| formula | symmetry | case | method | remark | result |
|---|---|---|---|---|---|
| orthorhombic In3OAs2 (130) | Immm | - | ML-r2SCAN meta-GGA | - | surface energy 0.32 J m⁻² |
| interface of β-(AlxGa1−x)2O3 (x = 0.375) with β-(InxGa1−x)2O3 (x = 0.125) grown on β-AlGaO3(010) | - | - | an ML model of a dielectric-dependent hybrid+SOC | this method failed a lab check | VBO (β-Al0.75Ga1.25O3 − β-In0.25Ga1.75O3) 0.00 eV |
| Ca3PdGa10O20 | C2/m | Ga and Pd on each other's sites, charge: 0 | ML-r2SCAN meta-GGA | - | antisite pair formation energy (nearby sites) 0.37 eV |
| ZnSe0.6875Te0.3125/Al0.625Ga0.375Sb on Zn0.5625Mg0.4375Se(001) | - | - | ML-HSE06+SOC | this method failed a lab check | CBO (Al0.625Ga0.375Sb − ZnSe0.6875Te0.3125) 0.10 eV |
| SeO2 (100) contacted by CoSi2 (111) | - | - | ML-r²SCAN+rVV10 with HSE06 band edges | this method failed a lab check | n-type Schottky barrier 2.02 eV |
| rhombohedral vanadium iridium carbide V2IrC | R3m | - | ML-r2SCAN meta-GGA | - | bulk modulus K 290 GPa |
| interface of GaAs1−xSbx (x = 0.4375) with ZnxCd1−xS (x = 0.625) grown on Ge(110) | - | - | ML-HSE06+SOC | this method failed a lab check | CBO (Zn0.625Cd0.375S − GaAs0.5625Sb0.4375) -0.23 eV |
| orthorhombic barium scandium selenide BaSc2Se4 | Pmmn | Sc(Ba), in the growth that favours it most | ML-r²SCAN+rVV10 with HSE06 band edges | further charges may be stable | formation energy for E_F in the middle of the band gap 0.72 eV |
| rhombohedral Ag2CuSiSe4 | R3 | - | ML-r2SCAN meta-GGA | - | estimated E_g 0.00 eV |
| BaHfBeF8 | P4/nnc | - | ML-r2SCAN meta-GGA | - | bulk modulus K 61 GPa |
| melt-quenched amorphous 72.3MgO·23SiO2·4.7Y2O3 | - | - | ML-r2SCAN meta-GGA | a learned potential made the glass | per-atom formation energy -2.98 eV atom⁻¹ |
| TlBiPa2O8 | I-4 | - | ML-HSE06 hybrid DFT | - | estimated E_g 2.85 eV |
| amorphous Si38Cu31La31 oxide | - | - | ML-HSE06 hybrid DFT | a learned potential made the glass | estimated band gap including tail states 4.80 eV |
| Sr2Cr9GeN14 | I-42m | - | ML-r2SCAN meta-GGA | - | formation enthalpy -0.60 eV atom⁻¹ |
| Ru2I5Br | Amm2 | - | ML-HSE06 hybrid DFT | - | estimated E_g 0.69 eV |
| Pt2Ga3 on Si (100), with Al segregation | - | - | ML-r²SCAN with HSE06 band edges | this method failed a lab check | n-type Schottky barrier 0.66 eV |